Machine-learning estimates, not calculations

At the surrogate HSE06 level, the O_i-Mo_Ga associate in GaN shows an E_b for Fermi energy at the conduction band edge (positive means attraction) of 1.01 eV.

At the estimated HSE06 level, the V_Si-Pd_C associate in 4H-SiC shows an E_b for Fermi energy at mid-gap (positive means attraction) of 5.36 eV.